Estimated by a model fitted to DFT

When the N_C-Sr_C pair in diamond is calculated with surrogate HSE06 (remark: shallow levels aren't counted), the transition level above valence band (+1/0) is 1.55 eV.

We ran ML-predicted HSE06 on Ti on the Ga site paired with Y replacing a Ga atom in ZB GaAs (remark: shallow levels aren't counted) and found that its transition level above valence band (+1/0) is 0.72 eV.

We ran estimated HSE06 on Mg substituting for Si paired with Sn on the Si site in β-Si3N4 (remark: shallow levels aren't counted) and found that its energy of the +1/0 transition above the valence band top is 0.07 eV.

When chlorine substituting for carbon paired with a sulfur atom occupying a carbon site in 4H-SiC (P63mc) is calculated with surrogate HSE06 (remark: shallow levels aren't counted), the +5/+4 thermodynamic level (from VBM) is 1.02 eV.

We ran surrogate HSE06 on Ca at a Be site beside an As atom occupying an O site in wurtzite BeO (P63mc) (remark: shallow levels aren't counted) and found that its position of the +3/+2 level above the VBM is 1.16 eV.

When the 1NN complex of Mg substituting for Ga with a single Mo atom replacing Ga in beta-Ga2O3 is calculated with ML-predicted HSE06 (remark: shallow levels aren't counted), the transition level above valence band (+1/0) is 2.45 eV.

We ran ML-estimated HSE06 on a complex of Sc in place of one Hf atom and a W_Hf substitution in polar orthorhombic HfO2 (remark: shallow levels aren't counted) and found that its transition level for -4/-5 relative to the VBM is 5.54 eV.

When a vacancy on the Ge sublattice adjacent to a single O atom replacing Si in SiGe, ordered as zinc blende (the real alloy is random) is calculated with surrogate HSE06 (remark: shallow levels aren't counted), the transition level above valence band (-1/-2) is 0.95 eV.

We ran ML-HSE06 on B on Sn's site next to Zr on Sn's site in rutile SnO2 (remark: shallow levels aren't counted) and found that its energy of the +2/+1 transition above the valence band top is 0.24 eV.

When Be at a site normally held by In and the As_In substitutional defect side by side in bixbyite In2O3 is calculated with ML-predicted HSE06 (remark: shallow levels aren't counted), the position of the +2/+1 level above the VBM is 0.66 eV.

When carbon at a gallium site next to an extra, interstitial carbon atom in wurtzite GaN (P63mc) is calculated with ML-estimated HSE06 (remark: shallow levels aren't counted), the +3/+2 level, VBM-referenced is 1.04 eV.

We ran ML-HSE06 on a chlorine interstitial beside a Ge_B substitution in BN (F-43m) (remark: shallow levels aren't counted) and found that its ε(+2/+1) above the valence band maximum is 2.65 eV.